Estimated by a model fitted to DFT

I-42d CaGeN2(001) on Pm-3m SrMnO3(100)
functional: ML-predicted r²SCAN+rVV10
work of separation: 3.22 J/m²

cubic LaRu₂(100)/orthorhombic Ru₅Si₃(010) interface
functional: ML-predicted r²SCAN+rVV10
work of separation: 3.85 J/m²

hexagonal Cr₂AlC(0001)/ferroelectric orthorhombic ZrO₂(210) interface
functional: ML-predicted r²SCAN+rVV10
remark: this method failed a lab check: work of separation
work of separation: 1.85 J/m²

Nb(110) deposited on SrSnO₃(001)
functional: ML-predicted r²SCAN+rVV10
remark: this method failed a lab check: a work of adhesion's change between two substrates
work of separation: 3.94 J/m²

cubic ScAl₃(100)/CsCl-type TlCl(100) interface
functional: ML-predicted r²SCAN+rVV10
remark: this method failed a lab check: work of separation
work of separation: 0.57 J/m²

I-43m Pd16S7(110) on F-43m ScPdSb(110)
functional: ML-predicted r²SCAN+rVV10
remark: this method failed a lab check: work of separation
work of separation: 2.66 J/m²

tetragonal W₅Si₃(101)/fcc Pb(111) interface
functional: ML-predicted r²SCAN+rVV10
work of separation: 2 J/m²

tetragonal Ga₂AsP(001) [zincblende (100)]/PbFCl-type NdSF(001) interface
functional: ML-predicted r²SCAN+rVV10
work of separation: 0.98 J/m²

tetragonal CuAl₂(211)/tetragonal SrS₂(001) interface
functional: ML-predicted r²SCAN+rVV10
remark: this method failed a lab check: work of separation
work of separation: 1.97 J/m²

WC-type ZrTe(112̄0)/cubic FeRh(100) interface
functional: ML-predicted r²SCAN+rVV10
work of separation: 2.19 J/m²

hexagonal Sr₃GaN₃(0001)/trigonal SnSe₂(0001) interface
functional: ML-predicted r²SCAN+rVV10
work of separation: 0.62 J/m²

P63/mmc Mg(0001) on Pm-3m LaMg(110)
functional: ML-predicted r²SCAN+rVV10
work of separation: 1.49 J/m²